Predictions of a model fitted to DFT.

compound  space group  system  functional  remark  result
As2 Mg1 Sn1  I4̄2d  zirconium on the magnesium site, in the growth that favours it most  ML-r2SCAN+rVV10 with HSE06 band edges  further charges may be stable  ΔH_f (E_F = E_VBM + E_g/2) 1.99 eV
Sc3Zr2Sb3  P63/mcm  (10-10) surface  an ML model of the study of adsorption in HSE06+D4 (starting from r2SCAN+rVV10's structures)  -  E_ads of CH₃ (HSE06+D4) -0.44 eV
Ca2 Cl6 Hg1  C2/m  -  ML-r2SCAN+rVV10  -  m_h* 2.01 m_e
Ba2 Ge1 In3  Pmm2  -  ML-r²SCAN  -  E_f -0.61 eV per atom
ReO₃ (110) (rhenium trioxide structure) covered by Cu (111)  -  -  ML-r2SCAN+rVV10  this method failed a lab check  reversible work per unit area to separate the interface into two free surfaces 0.92 J m⁻²
Mg2 N2 Zr1  P3̄m1  -  ML-r²SCAN  -  ρ(300 K) 15.6 μΩ-cm
K2Si5PdSe8S4  Cc  -  ML-r²SCAN  -  modulus of rigidity 5.7 GPa
Cs3 F30 Na2 Rh5  I4cm  -  ML-HSE  -  high-frequency relative permittivity 2.46
HfTe₅ (010) [Cmcm] deposited on GaP (110) [F4̄3m]  -  -  ML-r2SCAN+rVV10  this method failed a lab check  work per unit area to separate the interface into two free surfaces 0.25 J m⁻²
a-(Al₂O₃)₀.₇₅₄(SiO₂)₀.₂₄₆  -  -  ML-r²SCAN  a learned potential made the glass  formation energy per atom (ΔE_f) -3.08 eV per atom
B2 Cu1 Ga3 La3  P6̄2m  -  ML-r²SCAN  -  ω_p 2.84 eV
Al3 Mg4  P6₃/m  -  ML-GGA-PBEsol  -  ρ(300 K) 8.1 μΩ-cm